A fitted model's guesses for known or invented materials

[ML-r2SCAN+rVV10] BaGaSb3 [Cc]: electron effective mass = 0.4 electron masses
[ML-r2SCAN+U] ScWO4 [Cmmm]: electron effective mass = 1.3 electron masses
[ML-r2SCAN] SrAgSF [P4/nmm]: electron effective mass = 0.4 electron masses
[ML-r2SCAN] BaMgTi2O6 [Amm2]: electron effective mass = 1.3 electron masses
[ML-r2SCAN] ordered K0.25Li0.75NbO2 [P-3m1]: electron effective mass = 2.1 electron masses
[ML-r2SCAN+rVV10] LiIn2Sb3P2PbO18 [P1]: electron effective mass = 0.4 electron masses
[ML-HSE06 with spin-orbit coupling where it matters] calcium gallate [Pnma], carriers: electrons: electron effective mass = 0.3 electron masses
[ML-r2SCAN] CuTh2(PO4)3 [C2/c]: electron effective mass = 8 electron masses
[ML-r2SCAN+rVV10] ordered K0.25Li1.75CdF4 [R-3]: electron effective mass = 0.7 electron masses
[ML-r2SCAN, without spin-orbit coupling, over all directions] HfMg6Ge11N20 [R3]: electron effective mass = 0.3 electron masses
[ML-r2SCAN] Ag2CaF5 [Cc]: electron effective mass = 15 electron masses
[ML-r2SCAN+rVV10] PtS2O6F2 [P-1]: electron effective mass = 9 electron masses
[ML-r2SCAN] K8Cr4UO18(NO3)2 [P-1]: electron effective mass = 44 electron masses
[ML-r2SCAN+rVV10] TlTaO2F4 [P-421m]: electron effective mass = 0.6 electron masses
[ML-r2SCAN+rVV10] S18H15AlBr3Sb [P-1]: electron effective mass = 3 electron masses
[ML-r2SCAN+rVV10] Tl2AcBiS4 [P2/m]: electron effective mass = 0.24 electron masses
[ML-r2SCAN] La2ScCu3Si3Se6S3 [Pmc21]: electron effective mass = 1.0 electron masses
[ML-r2SCAN] MgCr2W2S8 [P321]: electron effective mass = 2.0 electron masses
[ML-r2SCAN+U+rVV10] Al2Tl5Fe3Cl20 [P21/m]: electron effective mass = 27 electron masses
[ML-r2SCAN+U+rVV10] Tl2MnAgCl6 [P-1]: electron effective mass = 1.4 electron masses
[ML-r2SCAN] ordered Si1.5Ge1.5N2O3 [P-1]: electron effective mass = 0.5 electron masses
[ML-r2SCAN+rVV10] C14H19NO3S [P-1]: electron effective mass = 8 electron masses
[ML-r2SCAN] SrTiAs2O8 [C2/c]: electron effective mass = 2.4 electron masses
[ML-r2SCAN+rVV10] Cs4ZnTe5 [C2/c]: electron effective mass = 0.8 electron masses